{"compound": "Ca4Ta2O9", "space_group": "Pbcn, orthorhombic", "method": "ML-DFT-HSE06", "estimated band gap [eV]": 6.01}
{"compound": "Na2ThAs2", "space_group": "P-3m1, trigonal", "method": "ML-DFT-HSE06", "estimated band gap [eV]": 1.82}
{"compound": "Li2CaMn2Te4", "space_group": "I4/mmm, tetragonal", "method": "ML-DFT-HSE06", "estimated band gap [eV]": 2.01}
{"compound": "TlNiPaS3", "space_group": "P21/m, monoclinic", "method": "ML-DFT-HSE06", "estimated band gap [eV]": 0.98}
{"compound": "Zn2NiTi3O9", "space_group": "P-3, trigonal", "method": "ML-G0W0 with spin-orbit coupling", "estimated band gap [eV]": 3.90}
{"compound": "LaMoO4", "space_group": "P21/c, monoclinic", "method": "ML-DD-r2SCANH with spin-orbit coupling", "estimated band gap [eV]": 1.94}
{"compound": "LaCdBr", "space_group": "Cm, monoclinic", "method": "ML-DFT-HSE06", "estimated band gap [eV]": 0.00}
{"compound": "CuMnBO3", "space_group": "P1", "method": "ML-DFT-HSE06", "estimated band gap [eV]": 2.46}
{"compound": "Cs12Br13", "space_group": "C2/m", "method": "ML-DFT-HSE06", "estimated band gap [eV]": 2.98}
{"compound": "LiHg2AlS4", "space_group": "I-4", "method": "ML-DFT-HSE06", "estimated band gap [eV]": 2.41}
{"compound": "CaSn4O9", "space_group": "P321, trigonal", "method": "ML-GW (G0W0@r2SCAN)", "estimated band gap [eV]": 4.30}
{"compound": "C10H10N4NiS4", "space_group": "C2/c, monoclinic", "method": "ML-DFT-HSE06", "estimated band gap [eV]": 2.10}
{"compound": "Cs3Na2Br5", "space_group": "Immm", "method": "ML-DFT-HSE06", "estimated band gap [eV]": 5.26}
{"compound": "Zn3In6Po4Te8", "space_group": "Aea2, orthorhombic", "method": "ML-DFT-HSE06", "estimated band gap [eV]": 1.13}
{"compound": "Ba2GaSbO6", "space_group": "Fm-3m, cubic", "method": "ML-G0W0@HSE06 with spin-orbit coupling", "estimated band gap [eV]": 2.90}
{"compound": "CdSc2OTe3", "space_group": "Pmc21, orthorhombic", "method": "ML-DFT-HSE06", "estimated band gap [eV]": 1.28}